Output of a DFT surrogate for real and hypothetical materials

ML-HSE06 run on Sc2Mo3O12 (Pbcn) finished: electronic part of the relative permittivity (εel) = 3.05